# ML estimates for real and hypothetical materials (not first-principles results)

We ran ML-r2SCAN on PtTe2 on GaSb(110) and found that its interface energy per unit area is 0.48 J/m².
When WRh3 deposited on InP(001) is calculated with ML-r2SCAN, the interface energy per unit area is 0.16 J/m².
When Pb deposited on AlAs(001) is calculated with ML-r2SCAN, the interface energy per unit area is 0.72 J/m².
We ran ML-r2SCAN on LaPt5 deposited on GaP(001) and found that its interface energy per unit area is 0.36 J/m².